Cd<sub>3</sub>Se<sub>2</sub>S (Cc, No. 9), Se-on-S antisite / ML-r2SCAN with HSE06 band edges (remark: further charges may be stable) / transition level above valence band (+1/0) 0.0 eV
W<sub>4</sub>ReN<sub>3</sub> (P3m1, No. 156), neutral N vacancy, N-rich / ML-r2SCAN / formation energy 1.7 eV
Rb<sub>2</sub>PrBr<sub>5</sub> (Pnma, No. 62), absolute temperature 300 K / ML-r2SCAN+rVV10 / isotopically pure lattice thermal conductivity 0.5 W/(m K)
P6/mmm TaB2(10-12) on Fm-3m Al(100) / ML-r2SCAN+rVV10 (remark: this method failed a lab check) / work of separation 3.2 J/m²
ZnGd<sub>2</sub>SnO<sub>6</sub> (R3, No. 146), absolute temperature 300 K / ML-r2SCAN+U / isotopically pure lattice thermal conductivity 4 W/(m K)
TiC (Fm-3m, No. 225) / ML-r2SCAN (remark: without LO-TO splitting) / highest zone-center phonon 516 cm⁻¹
film of ZrN(100) [Fm-3m] on PtGeSe(010) [Pca2<sub>1</sub>] / ML-r2SCAN+rVV10 with HSE06 band edges (remark: this method failed a lab check) / electron barrier 0.3 eV
KYMgTe<sub>3</sub> (Cmcm, No. 63) / ML-r2SCAN+rVV10 / hole mass 0.6 m_e
C<sub>12</sub>H<sub>17</sub>PS (P1, No. 1) / ML-r2SCAN+rVV10 / predicted band gap 3.6 eV
P63/mmc C(0001) on I-42m Ag2BaGeS4(100) / ML-r2SCAN+rVV10 with HSE06 band edges (remark: this method failed a lab check) / electron barrier 0.6 eV
film of NiB(111) [Cmcm] on Ba<sub>3</sub>V<sub>2</sub>O<sub>8</sub>(01-12) [R-3m] / ML-r2SCAN+rVV10 with HSE06 band edges (remark: this method failed a lab check) / electron barrier 1.5 eV
Mn<sub>13</sub>Si<sub>2</sub>(10-1) slab (P-1, No. 2) / ML-r2SCAN / work function 3.9 eV
RbTmS<sub>2</sub>(0001) [R-3m]/CdZnTe<sub>2</sub>(100) [P-4m2] [zincblende (110)] heterojunction / ML-r2SCAN+rVV10 with HSE06 band edges (remark: 4f levels left out) / valence offset (film less substrate) 1.3 eV
MgCuO2 (P3m1, no. 156), V_{O}^0, O-rich / ML-r2SCAN / formation energy 3.0 eV
In<sub>2</sub>Al<sub>3</sub>As<sub>5</sub> (Imm2, No. 44), As vacancy / ML-r2SCAN with HSE06 band edges (remark: further charges may be stable) / transition level above valence band (+1/0) 0.9 eV
BaAl<sub>2</sub>As<sub>2</sub>O<sub>7</sub> (R32, No. 155) / ML-r2SCAN / hole mass 6 m_e